Surrogate-model predictions for real and hypothetical materials:

a-Ni–Ti–Co (38 at.% Ni, 38 at.% Ti and 24 at.% Co) by ML-r²SCAN (remark: a learned potential made the glass) → dens. 7.19 g/cm3
Ag3AsS4 [I-42m, tetragonal] by ML-r²SCAN → orientation-averaged linear expansion coefficient α(300 K) 9.6 10⁻⁶/K
KNpH2Br8 [P-1] by ML-HSE06 → predicted band gap 1.98 eV
Ca2B3As3Se3O13 [P21/c] by ML-r2SCAN+rVV10 → bulk modulus B 46.8 GPa
Ag2MgSiTe4 [I-4, tetragonal] by ML-G0W0 with spin-orbit coupling → predicted band gap 1.86 eV
CsRbTeCl2F4 [P-1] by ML-r²SCAN → CBM effective mass 3.3 m_0
melt-quenched amorphous Bi–Ge–Se–S (6 at.% Bi, 47 at.% Ge, 16 at.% Se and 31 at.% S) by ML-r2SCAN with HSE06's shift (remark: a learned potential made the glass; this method failed a lab check) → predicted Tauc band gap 0.78 eV
Ag5AuCu2 [Immm, orthorhombic] by ML-r²SCAN → predicted band gap 0.00 eV
I4PaTl [C2/m, monoclinic] by ML-r2SCAN+rVV10 → CBM effective mass 1.69 m_0
P-3m1 MgO2H2(0001) on I4/mcm Ba3SiO5(112) by ML-r2SCAN+rVV10 with HSE06 band edges → valence band discontinuity ΔEv (positive if higher in MgO2H2) -2.85 eV
crystalline Ti3ZrN4 on top of amorphous ZrO2, with 2 O/nm² at the interface by ML-r²SCAN (remark: a learned potential made the glass) → work per unit area to separate the interface without relaxation 3.68 J/m²
BFN2Sr2 [Pnma, orthorhombic], selenium atom occupying a nitrogen lattice site (Se_N) by ML-DD-RSH-CAM (remark: further charges may be stable) → trap level Et − Ev (1+/0) 3.60 eV